Estimated by a model fitted to DFT

With surrogate HSE06, we obtain for Ga at an interstitial site as a nearest neighbour of the Ga_i defect in β-Ga2O3 a complex binding energy with E_F at the conduction band's bottom of 0.69 eV. Calculations on a complex of Ba in place of one Zr atom and Ta on the Zr site in monoclinic ZrO2 with ML-predicted HSE06 yield a pair binding energy (Ba_Zr(-2) + Ta_Zr(+1) → Ba_Zr–Ta_Zr(-1)) of 0.54 eV. Calculations on Sn occupying one Al site with Sb on the Al sublattice as its nearest neighbour in wurtzite AlN with estimated HSE06 yield an energy lowering upon pairing, Sb_Al(+2) + Sn_Al(+1) → Sb_Al–Sn_Al(+3) of -1.09 eV. With ML-estimated HSE06, we obtain for Al on Si's site next to La on Si's site in orthorhombic Si2N2O a Fermi-level-dependent binding energy at the conduction band's bottom of -0.71 eV. With estimated HSE06, we obtain for a complex of the N-on-Te substitution and substitutional I on the Te site at nearest-neighbour separation in ZnTe in F-43m a binding energy of the pair in charge state 0 of 0.45 eV. Calculations on the C_Si-Cu_i pair in 4H-SiC in P63mc with surrogate HSE06 yield a binding energy (positive if they attract) (between neutral defects) of 1.55 eV. Calculations on Y on Ca's site next to Zn on Ca's site in cubic CaF2 with estimated HSE06 yield a pair binding energy at total charge +1 of 0.21 eV. Calculations on a Re atom occupying a W site beside Cu on the W site in 2H-WSe2 in P63/mmc with ML-HSE06 yield a binding energy of the pair in charge state -1 of 0.97 eV. Calculations on the H_i defect in the first coordination shell of I on the Ge sublattice in zinc-blende SiGe (an ordered alloy) with ML-estimated HSE06 yield a Fermi-level-dependent binding energy at mid-gap of 1.54 eV. With estimated HSE06, we obtain for Lu on Y's site next to a vacancy of Y in cubic Y2O3 in Ia-3 a binding energy (positive if they attract) (Lu_Y(0) + v_Y(-3) → Lu_Y–v_Y(-3)) of 0.07 eV. Calculations on interstitial H next to interstitial Ni in h-BN in P63/mmc with ML-predicted HSE06 yield a binding energy for H_i(+1) + Ni_i(0) → H_i–Ni_i(+1) of 1.09 eV. With estimated HSE06, we obtain for a complex of an extra, interstitial carbon atom and an extra, interstitial copper atom in silicon a pair binding energy for a Fermi level at the valence band's top of 0.48 eV.